{"formula": "TlAsPbBrO4", "sg": "Ibam, #72", "xc": "ML-DFT-HSE06", "predicted band gap [eV]": 3.42}
{"formula": "SrSeS4", "sg": "I4_1/acd, #142", "xc": "ML-r2SCAN+rVV10", "bulk modulus [GPa]": 29.3}
{"formula": "Ba3Mg4Si4", "sg": "Immm", "xc": "ML-DFT-r2SCAN", "shear modulus [GPa]": 35.6}
{"formula": "Ta0.91Lu0.09OxNy glass (N/(N+O) = 0.5)", "xc": "ML-r2SCAN+rVV10", "remark": "a learned potential made the glass", "formation energy [eV/atom]": -2.20}
{"formula": "Te2Hf5N4(0001) slab", "sg": "P-3m1, #164", "xc": "ML-r2SCAN+rVV10", "surface energy [J/m2]": 0.17}
{"formula": "Mo3Ge contact on ZnO(000-1)", "xc": "ML-r2SCAN with HSE06 band edges", "remark": "this method failed a lab check", "electron barrier [eV]": 0.05}
{"formula": "I-42d CuGaSe2(110) with a Fm-3m LuN(100) overlayer", "xc": "ML-r2SCAN+rVV10 with HSE06 band edges", "valence offset (film less substrate) [eV]": -0.03}
{"formula": "AlIn4Pt5N6", "sg": "P2_1, #4", "xc": "ML-DFT-r2SCAN", "plasma frequency [eV]": 2.41}
{"formula": "Li3InV2O8", "sg": "C2/m", "case": "interstitial O", "xc": "ML-DFT-HSE06", "remark": "further charges may be stable", "transition level above valence band (+1/0) [eV]": 1.56}
{"formula": "R-3m MgAl2Se4(0001)/Fm-3m MgO(100) interface", "xc": "ML-r2SCAN+rVV10", "remark": "this method failed a lab check", "work of separation [J/m²]": 0.30}
{"formula": "Ge26S2Se50Si22 glass", "xc": "ML-r2SCAN+D3", "remark": "a learned potential made the glass", "formation energy [eV/atom]": -0.21}
{"formula": "Fm-3m Al(100)/Imma Zn2SnO4(010) [spinel (110)] interface", "xc": "ML-r2SCAN+rVV10", "remark": "this method failed a lab check", "work of separation [J/m²]": 3.01}
{"formula": "InBi", "sg": "P4/nmm, #129", "case": "Bi_In + In_Bi antisite pair, charge: 0", "xc": "ML-r2SCAN+rVV10", "energy to exchange two nearby atoms [eV]": 0.75}
{"formula": "Zn0.57W0.24Ga0.13Ge0.06O1.605 glass", "xc": "ML-DFT-r2SCAN", "remark": "a learned potential made the glass", "static dielectric constant": 12.0}
{"formula": "Pm-3m CoAl(111) on Pmc21 AlGaN2(010) [wurtzite (10-10)]", "xc": "ML-r2SCAN+rVV10 with HSE06 band edges", "remark": "this method failed a lab check", "electron barrier [eV]": 1.98}
{"formula": "CuZn(110) on SiO2(001) (α-cristobalite structure)", "xc": "ML-r2SCAN+rVV10 with HSE06 band edges", "electron barrier [eV]": 3.36}
{"formula": "Cs2Pd(IO3)6", "sg": "R-3, #148", "xc": "ML-DFT-r2SCAN", "energy of formation [eV/atom]": -0.52}
{"formula": "Al35Sb10Te55 glass", "xc": "ML-r2SCAN+rVV10", "remark": "a learned potential made the glass", "formation energy [eV/atom]": -0.32}
{"formula": "Sb", "sg": "R-3m, #166", "case": "Hf as a dilute alloying solute", "xc": "ML-r2SCAN+rVV10", "heat of solution from its element [eV]": 0.71}
{"formula": "Zr4BeSiB6", "sg": "Pmm2, #25", "xc": "ML-DFT-r2SCAN", "shear modulus [GPa]": 201}
{"formula": "Sb(0001) in contact with CaWO4(112)", "xc": "ML-r2SCAN+rVV10 with HSE06 band edges", "electron barrier [eV]": 1.41}
{"formula": "SmFe3(GaO3)4", "sg": "R32", "xc": "ML-r2SCAN+U", "mean electron mass [m_e]": 21.7}
{"formula": "As14S14Se69V3 glass", "xc": "ML-r2SCAN+D3", "remark": "a learned potential made the glass", "predicted gap without tail states [eV]": 1.60}
{"formula": "crystalline Ir3Y on amorphous HfO2 with 7 O/nm² between them", "xc": "ML-DFT-r2SCAN", "remark": "a learned potential made the glass; this method failed a lab check", "effective work function [eV]": 4.87}
{"formula": "Hf2Si contact on AlGaN2(0001)", "xc": "ML-r2SCAN with HSE06 band edges", "remark": "this method failed a lab check", "electron barrier [eV]": 0.78}
{"formula": "amorphous Fe4Ge2Se94", "xc": "ML-r2SCAN+rVV10", "remark": "a learned potential made the glass", "Young's modulus [GPa]": 12.3}
{"formula": "Al0.43Hf0.32Nb0.25O1.91 glass", "xc": "ML-r2SCAN with HSE06's shift", "remark": "a learned potential made the glass; this method failed a lab check", "predicted Tauc gap [eV]": 4.41}
{"formula": "CsPaBr4", "sg": "C2/m", "xc": "ML-r2SCAN+rVV10", "energy of formation [eV/atom]": -1.76}
{"formula": "GeSn (Sn fraction 0.09375)–AlGaP (Al fraction 0.625) heterointerface grown on Ge(110)", "xc": "ML-HSE06 + spin-orbit coupling", "remark": "this method failed a lab check", "hole barrier from the first layer into the second [eV]": 1.54}
{"formula": "Zr2Pt(221) slab", "sg": "P4_2/mnm, #136", "xc": "ML-DFT-r2SCAN", "surface energy [J/m2]": 1.96}
{"formula": "Sc4W2Zn3C3", "sg": "Pmn2_1, #31", "xc": "ML-r2SCAN, quasi-harmonic to first order", "mean linear thermal expansion at 300 K by r2SCAN [10⁻⁶/K]": 8.3}
{"formula": "LiTlNiSb2SeS4", "sg": "P21/c", "xc": "ML-DFT-r2SCAN", "predicted band gap [eV]": 0.91}